Estimated by a model fitted to DFT

cubic C (100)/monoclinic BiVO<sub>4</sub> (11-1) was studied in surrogate r²SCAN+rVV10, where its work of separation equals 1.06 J/m². Within surrogate r²SCAN+rVV10, the W<sub>2</sub>C (101)–Al (001) interface (remark: this method has passed no lab check, and failed one on pairs that react) is found to have a work of separation of 3.69 J/m². tetragonal KrF<sub>2</sub> (101)/orthorhombic Cu<sub>3</sub>AsS<sub>4</sub> (010) was studied in surrogate r²SCAN+rVV10, where its work of separation equals 0.7 J/m². Within surrogate r²SCAN+rVV10, Pnma NiGe(101) on R-3m RbLuSe2(10-14) (remark: this method failed a lab check: work of separation) is found to have a work of separation of 0.92 J/m². Within surrogate r²SCAN+rVV10, hexagonal BaAg<sub>5</sub> (11-21)/body-centered cubic Nb (110) is found to have a work of separation of 2.34 J/m². Within surrogate r²SCAN+rVV10, tetragonal ZrSiS (001)/β-Co (110) is found to have a work of separation of 1.87 J/m². rhombohedral MoS<sub>2</sub> (0001)/orthorhombic AlInN<sub>2</sub> (010) [wurtzite (10-10)] was studied in surrogate r²SCAN+rVV10, where its work of separation equals 0.66 J/m². Within surrogate r²SCAN+rVV10, trigonal BaMg<sub>2</sub>P<sub>2</sub> (0001)/hexagonal TlInS<sub>2</sub> (0001) is found to have a work of separation of 0.31 J/m². Within surrogate r²SCAN+rVV10, Fm-3m TaN(100) on Pm-3m Mg3NF3(100) (remark: this method failed a lab check: work of separation) is found to have a work of separation of 1.54 J/m². Within surrogate r²SCAN+rVV10, hexagonal Ti (0001)/TiAl3-type NbGa<sub>3</sub> (112) is found to have a work of separation of 3.91 J/m². hexagonal Mg (0001)/hexagonal ScB<sub>2</sub> (11-20) was studied in surrogate r²SCAN+rVV10, where its work of separation equals 2.29 J/m². Mn5Si3-type Ti<sub>5</sub>Si<sub>3</sub> (10-10)/orthorhombic CuTe (001) was studied in surrogate r²SCAN+rVV10, where its work of separation equals 1.94 J/m². Within surrogate r²SCAN+rVV10, Pm-3m TiRe(110) on F-43m SiC(110) (remark: this method failed a lab check: work of separation) is found to have a work of separation of 5.7 J/m². orthorhombic WP<sub>2</sub> (010)/orthorhombic IrGe (001) was studied in surrogate r²SCAN+rVV10, where its work of separation equals 2.12 J/m². Within surrogate r²SCAN+rVV10, cubic C (111)/orthorhombic CsS (010) is found to have a work of separation of 1 J/m². Pm-3m LiTl(100) on Fm-3m Ni(100) was studied in surrogate r²SCAN+rVV10, where its work of separation equals 2.7 J/m². cubic Laves phase YRh<sub>2</sub> (100)/body-centered cubic Mo (100) was studied in surrogate r²SCAN+rVV10, where its work of separation equals 4.42 J/m². monoclinic ZrTe<sub>3</sub> (001)/cubic ScPt (110) was studied in surrogate r²SCAN+rVV10, where its work of separation equals 1.25 J/m². Within surrogate r²SCAN+rVV10, L12 ThRh<sub>3</sub> (100)/tetragonal Ga<sub>2</sub>AsP (100) [zincblende (110)] (remark: this method failed a lab check: work of separation) is found to have a work of separation of 4.13 J/m². Pm-3m NiAl(110) on R-3 Mo3Te4(01-12) was studied in surrogate r²SCAN+rVV10, where its work of separation equals 1.03 J/m². Within surrogate r²SCAN+rVV10, cubic Cs<sub>2</sub>TeBr<sub>6</sub> (111)/trigonal HfSe<sub>2</sub> (0001) is found to have a work of separation of 0.24 J/m². Within surrogate r²SCAN+rVV10, trigonal Ti<sub>2</sub>O (10-10)/orthorhombic NdBO<sub>3</sub> (011) (remark: this method failed a lab check: work of separation) is found to have a work of separation of 2.26 J/m². monoclinic Sc<sub>2</sub>Si<sub>2</sub>O<sub>7</sub> (110)/half-Heusler LiAlSi (110) was studied in surrogate r²SCAN+rVV10, where its work of separation equals 0.81 J/m². Within surrogate r²SCAN+rVV10, 413 MAX phase AlTi<sub>4</sub>N<sub>3</sub> (0001)/tetragonal Zr<sub>2</sub>Si (101) is found to have a work of separation of 3.6 J/m².